Neural-network predictions for known or invented materials:

Compound & Symmetry & Case & Theory & Remark & Result \\
\hline
a-Si$_{0.77}$Ba$_{0.23}$O$_{1.77}$ & - & - & ML-r2SCAN+rVV10 & a learned potential made the glass & elastic modulus 55 GPa \\
CdTiP$_{2}$ & Pna2$_{1}$ & (010)-oriented surface, from the bulk band edges & ML-HSE06 & - & ionization potential 5.52 eV \\
junction between Ba$_{0.5}$Sr$_{0.5}$Sn$_{0.25}$Ge$_{0.75}$O$_{3}$ and Pb$_{0.5}$Sr$_{0.5}$TiO$_{3}$ grown on Ba$_{0.5}$Sr$_{0.5}$Sn$_{0.25}$Ti$_{0.75}$O$_{3}$(001) & - & - & an ML model of a dielectric-dependent hybrid + SOC & this method failed a lab check & valence band step from Sr$_{0.5}$Pb$_{0.5}$TiO$_{3}$ to Ba$_{0.5}$Sr$_{0.5}$Sn$_{0.25}$Ge$_{0.75}$O$_{3}$ -0.99 eV \\
a-Al$_{0.8}$Si$_{0.2}$O$_{0.97}$N$_{0.42}$ on 4H-SiC & - & - & ML-r2SCAN with hybrid band edges & a learned potential made the glass; this method failed a lab check & conduction band offset (CBO, Al$_{0.8}$Si$_{0.2}$O$_{0.97}$N$_{0.42}$ minus 4H-SiC) 0.97 eV \\